Estimated by a model fitted to DFT

compound; space group; system; method; result
diamond; -; complex of substitutional N on the C sublattice and an extra, interstitial Li atom; ML-predicted HSE06; equilibrium binding energy at the valence band's top -0.99 eV
α-GaN; -; Sc_Ga-Na_i complex; ML-estimated HSE06; pair binding energy (Sc_Ga(0) + Na_i(+1) → Sc_Ga–Na_i(+1)) 0.11 eV
rhombohedral LaAlO3; R-3c; Cl on the O sublattice and a single Mg atom replacing Al on neighbouring sites; estimated HSE06; binding energy for E_F pinned at the valence band's top 0.45 eV
rutile SnO2; -; calcium substituting for tin paired with substitutional silicon on the tin sublattice; ML-HSE06; reaction energy gain for Ca_Sn(-1) + Si_Sn(0) → Ca_Sn–Si_Sn(-1) 0.89 eV